Machine-learning estimates, not calculations

When the TiTc(100)/YMg(110) interface is calculated with estimated r2SCAN+rVV10, the W_sep is 3.57 J m⁻². When the Y2BiO2(103)/Sc2Si2O7(110) interface is calculated with estimated r2SCAN+rVV10 (remark: this method failed a lab check: work of separation), the W_sep is 1.05 J m⁻².